Neural-network predictions for possibly hypothetical materials

When ScAl3 on AlN(000-1) is calculated with ML-r2SCAN with HSE06 band edges (remark: this method failed a lab check), the ΦBn is 1.94 eV.